Machine-learning estimates for known or invented materials (not first-principles results).

ML-r2SCAN run on NNiRuW [I-4m2] finished: plasma frequency = 4.78 eV
ML-r2SCAN run on Sc4AsSe3 [Cmmm] finished: plasma frequency = 4.13 eV
an ML model of a dielectric-dependent hybrid + SOC run on junction between β-Al₀.₇₅In₀.₂₅GaO₃ and β-Al₁.₅Ga₀.₅O₃, (001) orientation, at the in-plane lattice constant of β-AlIn₀.₅Ga₀.₅O₃ (remark: this method failed a lab check) finished: hole barrier from the first layer into the second = 0.25 eV
ML-r2SCAN with HSE06 band edges run on Au₃In/6H-SiC(0001̄) stack (remark: this method failed a lab check) finished: electron barrier = 2.04 eV
ML-r2SCAN+rVV10 run on lanthanum tungsten oxynitride glass (La₀.₅₇W₀.₄₃O₁.₇₅₂N₀.₂₆₂) (remark: a learned potential made the glass) finished: Young's modulus = 64 GPa
ML-r2SCAN+rVV10 run on MgCd2In2Sn2Te9 [P21/c] finished: formation energy = -0.41 eV per atom
ML-r2SCAN+rVV10 run on Fm3̄m KBr(100)/P4/nmm BiOF(001) (remark: this method failed a lab check) finished: work of separation = 0.33 J/m²
ML-r2SCAN run on Cr₂Ta₃Ge₄ [P2₁/c, #14] finished: bulk modulus = 154 GPa